# Values estimated by a neural network (not simulated directly)

* orthorhombic Ni2Au3Zn [Cmmm]: ML-r2SCAN free-carrier plasma frequency 5.0 eV